* MgCd4Te5 (P3m1), at 300 K: ML-r2SCAN+rVV10 isotopically pure lattice thermal conductivity 3.6 W/(m K)
* P212121 As2O5(100) on P63mc ZnS(10-10) [4H polytype]: ML-r2SCAN+rVV10 with HSE06 band edges valence offset (film less substrate) -2.57 eV